Mg<sub>3</sub>LaRb<sub>3</sub>I<sub>11</sub>F [C2]
functional: ML-r²SCAN + SOC
spin-splitting energy ΔE (CB): 0.9 meV

InMg<sub>2</sub>CuSe<sub>4</sub> [Cm]
functional: ML-r²SCAN + SOC
spin-splitting energy ΔE (CB): 0.1 meV

N<sub>7</sub>H<sub>8</sub>O<sub>3</sub>S [P2<sub>1</sub>2<sub>1</sub>2<sub>1</sub>]
functional: ML-r²SCAN + SOC
spin-splitting energy ΔE (CB): 0.0 meV

C<sub>24</sub>H<sub>35</sub>I<sub>2</sub>NO<sub>5</sub> [P1]
functional: ML-r²SCAN + SOC
spin-splitting energy ΔE (CB): 0.6 meV

Cs3TiF7 [Cm]
functional: ML-r²SCAN + SOC
spin-splitting energy ΔE (CB): 0.1 meV

CsScSiH<sub>6</sub>C<sub>6</sub>S<sub>10</sub> [P2<sub>1</sub>/m]
functional: ML-r²SCAN + SOC
spin-splitting energy ΔE (CB): 0.0 meV

LaYGe2Se4 [P2/m]
functional: ML-r²SCAN + SOC
spin-splitting energy ΔE (CB): 0.0 meV

MoCoSbO<sub>6</sub> [Ima2]
functional: ML-r²SCAN + SOC
spin-splitting energy ΔE (CB): 8.2 meV

Hf<sub>3</sub>Cu<sub>2</sub>Li<sub>2</sub>S<sub>8</sub> [C2/m]
functional: ML-r²SCAN + SOC
spin-splitting energy ΔE (CB): 0.0 meV

Na3LiHf2Se6 [I41/a]
functional: ML-r²SCAN + SOC
spin-splitting energy ΔE (CB): 0.0 meV

K2SrCr2O8 [P-3c1]
functional: ML-r²SCAN + SOC
spin-splitting energy ΔE (CB): 0.0 meV

MnHg<sub>2</sub>MgSe<sub>4</sub> [I-4]
functional: ML-r²SCAN + SOC
spin-splitting energy ΔE (CB): 0.0 meV

HgCs<sub>4</sub>Sb<sub>2</sub> [R-3m]
functional: ML-r²SCAN + SOC
spin-splitting energy ΔE (CB): 0.0 meV

Ta<sub>3</sub>SeCl<sub>7</sub> [P3m1]
functional: ML-r²SCAN + SOC
spin-splitting energy ΔE (CB): 9.4 meV

Zn<sub>2</sub>PbCs<sub>3</sub>F<sub>9</sub> [P-3m1]
functional: ML-r²SCAN + SOC
spin-splitting energy ΔE (CB): 0.0 meV

SrInPS<sub>4</sub> [Pnma]
functional: ML-r²SCAN + SOC
spin-splitting energy ΔE (CB): 0.0 meV